{"compound": "AlInAs2(001) [zincblende (100)] with a Li(111) overlayer", "method": "ML-r2SCAN+rVV10 with HSE06 band edges", "remark": "this method failed a lab check", "n-SBH [eV]": 0.3}